At the ML-r2SCAN+U level, Ba$_{4}$FeSbO$_{8}$ in Cmmm (at 300 kelvin) shows a lattice thermal conductivity κ$_{pure}$ of isotopically pure material of 4.3 W/m·K.